Surrogate-model predictions

Crystal & System & Method & Remark & Result \\
\hline
tetragonal ZrO2 & interstitial S atoms [0] & ML-predicted r2SCAN & - & long-range migration barrier 0.91 eV \\
polar orthorhombic HfO2 & Ag on Hf's site next to interstitial Li & ML-HSE06 & shallow levels aren't counted & +2/+1 level relative to the VBM 0.4 eV \\
zircon (ZrSiO4) & nearest-neighbour pair of one Nb atom in place of a host Si atom and Ca occupying one Zr site & ML-HSE06 & shallow levels aren't counted & ε(-1/-2) above the valence band maximum 5.28 eV \\
α-Al2O3 & interstitial Li next to an O interstitial & surrogate HSE06 & - & binding energy (positive if they attract) (Li_i(+1) + O_i(+1) → Li_i–O_i(+2)) -0.16 eV \\